Surrogate-model predictions for possibly hypothetical materials (not first-principles results).

compound, space group, functional, mean phonon frequency [cm-1]
BaSr2Hf2Mo2PbO14, I-4m2, ML-r²SCAN, 313
nickel thiocyanate, "P-1, No. 2", ML-r2SCAN+rVV10, 495
PtCo3Fe2, "P-1, No. 2", ML-r²SCAN, 191
molybdenum tribromide, "R-3, No. 148", ML-r2SCAN+U, 135
InBaSiF, "P4/nmm, No. 129", ML-r²SCAN, 159
ZnCaF6, "R-3, No. 148", ML-r²SCAN, 247
InPt2Zr2Sb, "P-4m2, No. 115", ML-r²SCAN, 147
Rb10Ca2Hg3H4Br6Cl10, P21, ML-r2SCAN+rVV10, 185
NiPtF6, P-31c, ML-r2SCAN+U, 314
LiSiCO4, "I-4, No. 82", ML-r²SCAN, 583
magnesium chromite, "Pnma, No. 62", ML-r²SCAN, 412
Be2CuF6, "P21/c, No. 14", ML-r²SCAN, 400
Ca5OSe4, "I4, No. 79", ML-r2SCAN+rVV10, 173
TaScLa2S7, "Imma, No. 74", ML-r²SCAN, 192
Tl3HoCaAs2O9, "C2/c, No. 15", ML-r²SCAN, 305
magnesium tetrafluoroborate, "C2/m, No. 12", ML-r²SCAN, 463